Surrogate-model predictions for real and hypothetical materials.

| Crystal | Space group | Functional | Elastic constant (C66) [GPa] |
|---|---|---|---|
| IrCoZn6 | P4/mmm | ML-DFT (r2SCAN) | 77.9 |
| La2Co3Rh2B4 | Fmmm | ML-DFT (r2SCAN) | 91.1 |
| Zr3La3Pd4 | Amm2 | ML-DFT (r2SCAN) | 24.7 |
| ScCo4In6 | I-42m | ML-DFT (r2SCAN) | 39.7 |
| AlP2 | C2/m | ML-DFT (r2SCAN) | 35.1 |
| ScZrCu4Al2 | I41/amd | ML-DFT (r2SCAN) | 43.8 |
| Yb4ZrAg3 | Pmm2 | ML-DFT (r2SCAN) | 27.8 |
| Bi2AgS2 | P21/m | ML-r2SCAN+rVV10 | 15.4 |
| Y5Ga2Fe10Si3C5 | Cmcm | ML-DFT (r2SCAN) | 74.7 |
| AgP2SbS5 | Cmc21 | ML-r2SCAN+rVV10 | 15.9 |
| CsDyCdTe3 | Cmcm | ML-r2SCAN+rVV10 | 14.8 |
| WPd6Ni | P4/mmm | ML-DFT (r2SCAN) | 110.7 |
| CoV3(PO4)6 | P1 | ML-r2SCAN+U | 50.0 |
| Gd2S4O15 | P21/c | ML-DFT (r2SCAN) | 30.5 |
| MoFeRh | Imm2 | ML-DFT (r2SCAN) | 140.3 |
| MgB2N2H10 | C2 | ML-r2SCAN+rVV10 | 9.3 |
| Ta4V6Cu5F60 | P-43m | ML-r2SCAN+rVV10 | 12.6 |
| Ca2Mn2Ni2SbP3 | P42/mcm | ML-DFT (r2SCAN) | 47.0 |
| Sn3SeSO | Cmcm | ML-r2SCAN+rVV10 | 22.1 |
| ScZr2Ni3 | P4/mmm | ML-DFT (r2SCAN) | 41.4 |
| BaCaAlH7 | P2/c | ML-DFT (r2SCAN) | 24.9 |
| MnNiPt3 | Cmcm | ML-DFT (r2SCAN) | 112.8 |
| WAlAs | I4mm | ML-DFT (r2SCAN) | 171.8 |
| Zr4InSb | C2/m | ML-DFT (r2SCAN) | 68.6 |
| EuIrSb3 | I4mm | ML-DFT (r2SCAN) | 32.1 |
| Ca7Ge3O2 | Cmmm | ML-r2SCAN+U | 41.2 |
| Y5LaSb6 | C2/m | ML-r2SCAN+rVV10 | 39.1 |
| LaIn6Ni3Pt | I-42m | ML-DFT (r2SCAN) | 46.2 |
| Au2Ni3 | Fdd2 | ML-DFT (r2SCAN) | 52.1 |
| Gd7Ge2SbMo2O20 | P-1 | ML-r2SCAN and HSE06 | 74.2 |
| SrInMo2O8 | Aem2 | ML-DFT (r2SCAN) | 38.7 |
| CoRuS2 | P-4m2 | ML-r2SCAN+rVV10 | 96.9 |